FrRbGa2TaO5(AsO4) (Pm, monoclinic) was studied in ML-r²SCAN, where its ε_∞ (r2SCAN) equals 3.07.
Within ML-r2SCAN+rVV10 with HSE06 band edges, PbI2 monolayer on an In(001) electrode (remark: this method failed a lab check) is found to have a Schottky barrier to the conduction band of -0.20 eV.
Within ML-HSE06, Pd5PtIn6 (Cmmm, orthorhombic) is found to have a predicted energy gap of 0.00 eV.
MgO(100) on top of Ba5Sb4(100) was studied in ML-r2SCAN+rVV10 with HSE06 band edges, where its valence band offset of the film with respect to the substrate equals -2.17 eV.
Within ML-r²SCAN, a largely disordered Sr3Al gate electrode on Al2O3, with 4.5 interfacial O atoms per nm² (remark: a learned potential made the glass) is found to have a rigid work of separation of 2.60 J/m2.
TiN(001)/Ti2N(111) was studied in ML-r2SCAN+rVV10 (remark: this method failed a lab check), where its interfacial cleavage energy equals 2.58 J/m2.
LiBiO2 (P4/nmm, tetragonal) was studied in ML-r²SCAN, where its direction-averaged coefficient of linear thermal expansion (CLTE) at 300 K equals 18.7 ppm/K.
LaScV6N12 (P4/mcc) was studied in ML-r²SCAN, where its predicted energy gap equals 0.20 eV.
In-Zn-Ga-O glass (cation ratio In:Zn:Ga = 69:24:7) was studied in ML-r2SCAN+rVV10 (remark: a learned potential made the glass), where its modulus of elasticity equals 106 GPa.
t-ZrO2(100) on top of BaSnO3(100), coincidence cell 2 was studied in ML-r2SCAN+rVV10 with HSE06 band edges, where its valence band offset of the film with respect to the substrate equals -0.27 eV.
Cs2VSe(P2Se7) (Pnma) was studied in ML-r2SCAN+U, where its m_h equals 5.7 m0.
Within ML-r²SCAN, Mg3Ge3O8 (I4/m, tetragonal) is found to have an ε_∞ (r2SCAN) of 3.55.
Within ML-r2SCAN+U, MnGa2IrO6 (Ibca, orthorhombic) is found to have a predicted energy gap of 0.03 eV.
ScCCu (Cmcm, orthorhombic) was studied in ML-r²SCAN, where its bulk modulus B equals 145 GPa.
Within ML-r²SCAN, the Mg4GaC2 (1 3 0) surface (Cmcm, orthorhombic) is found to have a work function Φ of 3.69 eV.
the Mn3WTa2B4 (1 0 2) surface (Amm2, orthorhombic) was studied in ML-r²SCAN, where its surface energy equals 3.18 J/m2.
La6CoNiIr3Pt5 (P2_1/m, monoclinic) was studied in ML-r²SCAN, where its predicted energy gap equals 0.00 eV.
Cu2SnSiAs4 (I-4) was studied in ML-r²SCAN, where its formation energy per atom equals -0.05 eV/atom.
Within ML-HSE06, the Li3Sc2VO6 (0 0 1) surface (P-1, triclinic) (from the bulk band edges) is found to have an ionisation energy of 3.50 eV.
Within ML-r²SCAN, the Ti15Ir2Rh3 (0 0 1) surface (P4/nmm, tetragonal) is found to have a surface energy of 2.01 J/m2.
P on Cu's site in Cu2ZnP8 (P21/c) (in the growth that favours it most) was studied in ML-r2SCAN with HSE06 band edges (remark: further charges may be stable), where its E_form (E_F at midgap) equals 1.76 eV.
Within ML-r2SCAN+rVV10 with HSE06 band edges, I41md TaAs(103) on Pna21 CdP2(100) (remark: this method failed a lab check) is found to have a Schottky barrier to the conduction band of 1.22 eV.
Within ML-HSE06 with spin–orbit coupling, Al0.4375Ga0.5625As0.375P0.625/Hg0.3125Zn0.6875S0.9375Se0.0625, pseudomorphic on ZnSe(110) (remark: this method failed a lab check) is found to have a conduction band offset of the second layer with respect to the first layer of -0.77 eV.
Within ML-r²SCAN, the (101) surface of NaBeAgPdSe2S2 (Cc) is found to have a surface energy of 0.42 J/m2.